Estimated by a model fitted to DFT

{"compound": "alpha-quartz SiO2", "system": "vacancy–Na complex (Vac_O–Na_Si)", "method": "estimated DFT-HSE06", "Eb (EF at the VBM, positive = bound) [eV]": 1.93}
{"compound": "tetragonal SnO", "system": "Lu–K complex (Lu_Sn–K_Sn)", "method": "surrogate DFT-HSE06", "Eb (K_Sn⁻¹ + Lu_Sn⁻¹ + h⁺ ⇌ (K_Sn–Lu_Sn)⁻¹, positive = bound) [eV]": 0.08}
{"compound": "2H-MoS2", "space_group": "P6_3/mmc", "system": "Ti–Al complex (Ti_Mo–Al_Mo)", "method": "estimated DFT-HSE06", "Eb (Al_Mo⁻² + Ti_Mo⁻¹ ⇌ (Al_Mo–Ti_Mo)⁻³, positive = bound) [eV]": -0.38}
{"compound": "bixbyite In2O3", "space_group": "Ia-3", "system": "Se on O's site next to interstitial Cr", "method": "ML-estimated DFT-HSE06", "Eb (Se_O⁰ + Cr_i⁺¹ ⇌ (Se_O–Cr_i)⁺¹, positive = bound) [eV]": 0.21}
{"compound": "wurtzite GaN", "system": "F–Sr complex (F_i–Sr_Ga)", "method": "estimated DFT-HSE06", "Eb (Sr_Ga⁺¹ + F_i⁺¹ ⇌ (Sr_Ga–F_i)⁺², positive = bound) [eV]": 0.75}
{"compound": "calcium fluoride CaF2", "space_group": "Fm-3m", "system": "Te–Na complex (Te_F–Na_Ca)", "method": "ML-DFT-HSE06", "Eb (Na_Ca⁻¹ + Te_F⁺¹ ⇌ (Na_Ca–Te_F)⁰, positive = bound) [eV]": 1.25}
{"compound": "hexagonal La2O3", "space_group": "P-3m1", "system": "P on O's site next to Si on La's site", "method": "ML-DFT-HSE06", "Eb (P_O⁺¹ + Si_La⁺¹ ⇌ (P_O–Si_La)⁺², positive = bound) [eV]": 1.34}
{"compound": "rutile GeO2", "space_group": "P42/mnm", "system": "In on Ge's site next to interstitial Mn", "method": "surrogate DFT-HSE06", "Eb (In_Ge⁻¹ + Mn_i⁺² ⇌ (In_Ge–Mn_i)⁺¹, positive = bound) [eV]": 1.06}
{"compound": "diamond cubic Si", "system": "complex of interstitial vanadium and interstitial vanadium", "method": "ML-predicted DFT-HSE06", "Eb (vanadium_i⁰ + vanadium_i⁰ ⇌ (vanadium_i–vanadium_i)⁰, positive = bound) [eV]": 1.5}
{"compound": "C", "space_group": "Fd-3m", "system": "B on C's site next to interstitial F", "method": "ML-predicted DFT-HSE06", "Eb (neutral defects, positive = bound) [eV]": 0.28}
{"compound": "anatase TiO2", "space_group": "I41/amd", "system": "interstitial Cu next to interstitial H", "method": "surrogate DFT-HSE06", "Eb (Cu_i⁺² + H_i⁺¹ ⇌ (Cu_i–H_i)⁺³, positive = bound) [eV]": -0.12}
{"compound": "beta-Si3N4", "system": "vacancy–La complex (Vac_Si–La_Si)", "method": "ML-predicted DFT-HSE06", "Eb (neutral defects, positive = bound) [eV]": 3.19}
{"compound": "zinc-blende InP", "system": "K–Mo complex (K_i–Mo_In)", "method": "estimated DFT-HSE06", "Eb (EF at midgap, positive = bound) [eV]": -0.1}
{"compound": "rhombohedral LaAlO3", "space_group": "R-3c", "system": "Li on La's site next to a vacancy of Al", "method": "ML-predicted DFT-HSE06", "Eb (Li_La⁻¹ + Vac_Al⁺² ⇌ (Li_La–Vac_Al)⁺¹, positive = bound) [eV]": 1.31}
{"compound": "hafnium oxide HfO2", "space_group": "Pca2_1", "system": "complex of interstitial vanadium and Ta substituting for Hf", "method": "surrogate DFT-HSE06", "Eb (Ta_Hf⁻¹ + vanadium_i⁻¹ ⇌ (Ta_Hf–vanadium_i)⁻², positive = bound) [eV]": 1.01}
{"compound": "cubic GaAs", "system": "Sr–Be complex (Sr_Ga–Be_Ga)", "method": "estimated DFT-HSE06", "Eb (Be_Ga⁻¹ + Sr_Ga⁻¹ ⇌ (Be_Ga–Sr_Ga)⁻², positive = bound) [eV]": -0.05}